Estimated by a model fitted to DFT

formula	method	work of separation [J/m²]
Cmce Ga(100) on I41/amd WB(001)	surrogate r2SCAN+rVV10	2.44